Calculated results with some random noise added

compound  space group  system  method  remark  result
monoclinic HfO$_2$  P2$_1$/c  Sc$_\text{Hf}$–Ta$_\text{Hf}$ center  approximate HSE  -  pairing energy for Fermi energy at the conduction band edge (> 0 is attractive) 0.21 eV
monoclinic ZrO2  P21/c  N on O's site next to Si on Zr's site  approximate HSE  -  pairing energy for (N$_\text{O}$-Si$_\text{Zr}$)′ formed from N$_\text{O}$′ + Si$_\text{Zr}^{×}$ (> 0 is attractive) 0.77 eV
diamond cubic Si  Fd-3m  C on Si's site next to C on Si's site  approximate HSE  -  pairing energy for (C$_\text{Si}$-C$_\text{Si}$)′ formed from C$_\text{Si}^{×}$ + C$_\text{Si}^{×}$ + e⁻ (> 0 is attractive) -0.43 eV
AlN  -  O$_\text{N}$–Zn$_\text{Al}$ center  approximate HSE  -  pairing energy for (O$_\text{N}$-Zn$_\text{Al}$)$^{×}$ formed from O$_\text{N}^{•}$ + Zn$_\text{Al}$′ (> 0 is attractive) 1.26 eV
ordered Hf$_{0.5}$Zr$_{0.5}$O$_2$  Pc  La$_\text{Zr}$–Ta$_\text{Hf}$ center, an ordered alloy  approximate HSE  -  pairing energy for (La$_\text{Zr}$-Ta$_\text{Hf}$)′ formed from La$_\text{Zr}$′ + Ta$_\text{Hf}^{×}$ (> 0 is attractive) -0.38 eV
bixbyite In$_2$O$_3$  -  Hf$_\text{In}$–F$_\text{i}$ center  approximate HSE  Hf_In–F_i can rearrange into a lower defect; F_i(+1) can rearrange into a lower defect; F_i can rearrange into a lower defect  pairing energy for Fermi level at the host's own trapped hole's level (> 0 is attractive) 0.22 eV